Output of a DFT surrogate for possibly hypothetical materials:

Crystal, Space group, Theory, Result
Sn3LaO, Pm-3m, ML-r²SCAN, spectral reflectance R(λ) at 633 nm 64.6 %
Y2TaRh3P4, P-4m2, ML-r²SCAN, longitudinal acoustic velocity 5.50 km/s
LiHgAlF6, P42nm, ML-r²SCAN+U, electron mass m* in the basal (ab) plane 0.67 m_e
LaRuInF, P4/nmm, ML-r²SCAN, interband imaginary permittivity ε″ at 0.75 eV 11.5
Na2PdSe2, Pbam, ML-r²SCAN+rVV10, single-crystal elastic constant C44 14.1 GPa
ScAu2B2, I4/mmm, ML-r²SCAN, spectral reflectance R(λ) at 633 nm 52.3 %
KCrUO6, C2, ML-r²SCAN+U shifted to the HSE06 gap, Δn at 589 nm 0.29
cubic GeTe (110) on top of rhombohedral GaF3 (01-12), -, ML-r²SCAN+rVV10, minimum interfacial distance 2.35 Å
"P-3m1 Pr2O2Se(0001) on F-43m SiC(100), fit 2", -, ML-r²SCAN+rVV10, interfacial dipole shift -2.73 eV
BaCd4Pb3O8, Pm, ML-r²SCAN shifted to the HSE06 gap, estimated offset of the absorption onset above the band gap 0.381 eV
Zr2BiAs2S, P2_12_12_1, ML-r²SCAN, spectral reflectance R(λ) at 550 nm 47.3 %
Sr5Ga2Cu5Si3, R-3m, ML-r²SCAN, localised surface plasmon Q factor (−ε_1/ε_2) for 633 nm light 0.14